Machine-learning estimates, not calculations

We ran ML-estimated HSE06 hybrid DFT on P on C's site next to interstitial Co in C in Fd-3m (remark: shallow levels aren't counted) and found that its transition level above valence band (+1/0) is 2.98 eV.
We ran ML-predicted HSE06 hybrid DFT on the Nb_Si–As_Si pair in quartz (SiO2) in P3_221 (remark: shallow levels aren't counted) and found that its transition level above valence band (0/-1) is 5.69 eV.
We ran ML-HSE06 hybrid DFT on the Te_O–F_O pair in polar orthorhombic HfO2 in Pca2_1 (remark: shallow levels aren't counted) and found that its transition level above valence band (-1/-3) is 5.64 eV.
We ran ML-estimated HSE06 hybrid DFT on the Lu_Sn–Al_Sn pair in rutile SnO2 in P4_2/mnm (remark: shallow levels aren't counted) and found that its transition level above valence band (0/-1) is 1.09 eV.
We ran surrogate HSE06 hybrid DFT on the N_i–Li_i pair in m-ZrO2 (remark: shallow levels aren't counted) and found that its transition level above valence band (+2/0) is 2.27 eV.
When the La_Ti–Be_Ti pair in antiferrodistortive SrTiO3 is calculated with estimated HSE06 hybrid DFT (remark: shallow levels aren't counted), the transition level above valence band (-1/-3) is 1.18 eV.
We ran surrogate HSE06 hybrid DFT on B on Al's site next to interstitial Fe in rhombohedral LaAlO3 in R-3c (remark: shallow levels aren't counted) and found that its transition level above valence band (+1/0) is 3.98 eV.
When the N_i–Zr_La pair in hexagonal La2O3 is calculated with ML-HSE06 hybrid DFT (remark: shallow levels aren't counted), the transition level above valence band (+4/+3) is 1.36 eV.
When the F_O–Be_In pair in c-In2O3 is calculated with ML-estimated HSE06 hybrid DFT (remark: shallow levels aren't counted), the transition level above valence band (+1/0) is 0.75 eV.
When the Na_i–Pd_Si pair in Si-I is calculated with ML-HSE06 hybrid DFT (remark: shallow levels aren't counted), the transition level above valence band (+1/0) is 0.52 eV.
When La on Ga's site next to Zn on Ga's site in wurtzite GaN in P63mc is calculated with surrogate HSE06 hybrid DFT (remark: shallow levels aren't counted), the transition level above valence band (0/-1) is 0.8 eV.
When the Cr_i–La_Si pair in β-Si3N4 in P6_3/m is calculated with ML-HSE06 hybrid DFT (remark: shallow levels aren't counted), the transition level above valence band (+2/+1) is 0.89 eV.
When the Ni_i–Li_i pair in wurtzite AlN in P6_3mc is calculated with estimated HSE06 hybrid DFT (remark: shallow levels aren't counted), the transition level above valence band (+2/+1) is 1.94 eV.
When the O_i–La_In pair in InGaZnO4 in P2/m (an ordered alloy) is calculated with ML-estimated HSE06 hybrid DFT (remark: shallow levels aren't counted), the transition level above valence band (+2/+1) is 0.28 eV.
We ran estimated HSE06 hybrid DFT on the W_B–Mo_B pair in h-BN (remark: shallow levels aren't counted) and found that its transition level above valence band (0/-1) is 4.5 eV.
We ran ML-predicted HSE06 hybrid DFT on the Be_i–S_O pair in α-Al2O3 in R-3c (remark: shallow levels aren't counted) and found that its transition level above valence band (+2/0) is 5.91 eV.
When Au on Si's site next to a vacancy of Si in 4H-SiC in P63mc is calculated with estimated HSE06 hybrid DFT (remark: shallow levels aren't counted), the transition level above valence band (0/-1) is 1.01 eV.
When Ag on Zr's site next to Sc on Hf's site in HfZrO4 in Pc (an ordered alloy) is calculated with estimated HSE06 hybrid DFT (remark: shallow levels aren't counted), the transition level above valence band (-1/-2) is 1.21 eV.
When N on O's site next to interstitial Cr in α-SnO in P4/nmm is calculated with ML-predicted HSE06 hybrid DFT (remark: shallow levels aren't counted), the transition level above valence band (+2/+1) is 0.41 eV.
We ran ML-estimated HSE06 hybrid DFT on an interstitial vanadium atom next to oxygen incorporated on the arsenic sublattice in zinc-blende AlAs (remark: shallow levels aren't counted) and found that its transition level above valence band (0/-1) is 2.02 eV.
When the Si_Ga–Mo_Ga pair in CuAu-type InGaAs2 (an ordered alloy) is calculated with estimated HSE06 hybrid DFT (remark: shallow levels aren't counted), the transition level above valence band (+2/+1) is 0.24 eV.
We ran estimated HSE06 hybrid DFT on the Ga_i–Na_Ga pair in monoclinic Ga2O3 (remark: shallow levels aren't counted) and found that its transition level above valence band (+3/+2) is 0.16 eV.
We ran ML-HSE06 hybrid DFT on the H_i–Mg_W pair in 2H-WSe2 (remark: shallow levels aren't counted) and found that its transition level above valence band (-1/-2) is 0.77 eV.
When the Ga_Mg–Ca_Mg pair in rock-salt MgO is calculated with ML-HSE06 hybrid DFT (remark: shallow levels aren't counted), the transition level above valence band (+1/-1) is 5.63 eV.